Surrogate-model predictions for real and hypothetical materials

ordered Cd0.5Hg0.5CO3 (space group R-3) was studied in ML-r2SCAN meta-GGA, where its electron mass (along c) equals 1.6 m_e.
the Na-Bi-Ir compound NaBiIr4 (space group F-43m) was studied in ML-r2SCAN meta-GGA, where its size of the spin polarisation at Fermi level equals 8 %.
Cs2CrS3 (cesium chromium sulfide) (space group Cmce) was studied in ML-r2SCAN+rVV10 shifted to the HSE06 gap, where its Abbe number equals 7.
RhVO4 (space group C2/m) was studied in ML-r2SCAN+U shifted to the HSE06 gap, where its refractive index at long wavelengths equals 2.7.
MgPNS2 (space group Pna21) (at 300 K) was studied in ML-r2SCAN meta-GGA, where its four phonon percent of heat carrying phonons scattering equals 10.
Within ML-r2SCAN meta-GGA, Ga3MgN (gallium magnesium nitride) (space group Pm-3m) is found to have a transverse sound speed of 2.8 km/s.
As1 N1 Nb3 (space group Cmcm) was studied in ML-r2SCAN meta-GGA (remark: probably metallic, and in good metals electrons carry most of the heat), where its minimum lattice thermal conductivity equals 1.2 W/(m K).
Within ML-r2SCAN meta-GGA, SrCu2F6 (strontium copper fluoride) (space group C2/m) is found to have a distance to the next conduction band of its spin of 0.0 eV.